{"compound": "Ba6SnO8", "space_group": "Fm-3m", "method": "ML-r2SCAN", "electron band mass [mₑ]": 0.44}
{"compound": "MgFe2Cl6", "space_group": "C2", "method": "ML-r2SCAN+U+rVV10", "electron band mass [mₑ]": 15.8}